Predictions of a model fitted to DFT for known or invented materials

When the K$_2$Hg$_3$Se$_4$(001) surface in C2/c is calculated with ML-r2SCAN+rVV10, the IP is 4.81 eV.
When TeTaSe$_4$ in Cmmm is calculated with ML-PBEsol+U (remark: without LO-TO splitting), the highest phonon wavenumber at q = 0 (without LO–TO splitting) is 244 1/cm.
We ran ML-HSE06 on C17H16N2O4S in P-1 and found that its predicted band gap E$_g$ is 3.29 eV.
We ran ML-r2SCAN+rVV10 on a-In$_2$O$_3$-SrO-B$_2$O$_3$-TiO$_2$ (27.3 mol% In$_2$O$_3$, 20.1 mol% TiO$_2$ and 16.5 mol% B$_2$O$_3$, balance SrO) (remark: a learned potential made the glass) and found that its ΔE$_f$ is -2.57 eV/atom.
We ran ML-HSE06 on a chlorine-on-oxygen antisite (ClO) in thallium oxychloride (TlOCl) in P4/nmm (remark: further charges may be stable) and found that its trap level E$_t$ − E$_v$ (+/0) is 1.80 eV.
When the orthorhombic perovskite-type LaGaO$_3$(100)/Pd(111) interface is calculated with ML-r2SCAN+rVV10 with HSE06 band edges, the electron injection barrier is 2.61 eV.
We ran ML-r2SCAN+rVV10 on a-Hf$_{0.5}$Al$_{0.37}$Zr$_{0.13}$O$_x$N$_y$ (N/(N+O) = 0.15) (remark: a learned potential made the glass) and found that its mass density (ρ) is 7.16 g cm⁻³.
When the N-terminated TaN(10$\bar{1}$2) (tungsten carbide type)/Pb(001) interface is calculated with ML-r2SCAN+rVV10 (remark: this method failed a lab check), the ideal work of separation (W$_{sep}$) is 0.86 J m⁻².
We ran ML-r2SCAN on the InAs(110)–PtSn interface and found that its energy per unit interface area is 0.71 J m⁻².
We ran ML-r2SCAN+U on AlGe$_2$BF$_{14}$ in P2$_1$/c and found that its bulk elastic modulus is 26.6 GPa.
When a dilute Y impurity in zirconium (Zr) in P6$_3$/mmc is calculated with ML-r2SCAN, the heat of solution ΔH$_{sol}$ from the pure element is 0.35 eV.
When monolayer α-In$_2$Se$_3$ (octahedral In down)/In(001) is calculated with ML-r2SCAN+rVV10 with HSE06 band edges (remark: this method failed a lab check), the electron injection barrier is -0.53 eV.